Estimates, from a fitted model

Columns: ML-estimated Debye characteristic temperature [K]; ML-estimated volume per atom [Å³]; ML-estimated bulk modulus K [GPa]; ML-estimated Vickers hardness [GPa]
BaCo$_2$Si$_9$: 511, 16.01, 108, 9.4
Ag$_4$Ge$_2$Zr$_3$: 299, 18.36, 120, 4.59
InSnTe$_2$: 173, 31.2, 33.4, 1.09
Ba$_2$ReBS$_6$: 220, 23.8, 35.5, 2.78
BCd$_2$: 263, 15.95, 83, 2.94
B$_3$Mo$_7$: 579, 12.29, 311, 21.3
CaGe$_4$O$_8$: 407, 12.56, 109, 8.1
SrAs2F12: 225, 14.48, 18.9, 1.44
AlMg: 407, 19.65, 52, 1.13
Pt3Ru0.2Ti0.8: 310, 14.84, 255, 3.60
Mn$_{0.92}$Ag$_{0.08}$Se: 204, 23.3, 48.3, 1.53
CGeMo$_2$: 433, 12.93, 237, 4.90
Ag$_3$As$_2$FeS$_8$: 214, 21.6, 37.0, 1.77
YMg$_{2.55}$P$_{0.45}$: 366, 23.5, 51, 3.25
BiPt$_5$S: 172, 17.05, 175, 2.27
ScH$_4$CSbO$_4$: 295, 11.83, 29.2, 2.29
GePTe$_3$: 184, 28.8, 32.0, 1.54
FSbSrZn: 230, 22.0, 52, 2.77
Ca$_2$F$_2$OSb$_2$V$_2$: 287, 17.51, 71, 4.49
Mg$_3$NZn: 504, 15.39, 76, 6.8
PrSb2Pd2: 208, 21.8, 88, 2.68
Nb$_{5.9}$Ni$_{7.1}$: 378, 13.96, 213, 11.4
DyCr$_6$Si$_6$: 635, 13.42, 151, 10.9
Au$_{0.7}$Re$_{0.3}$: 229, 16.29, 210, 2.61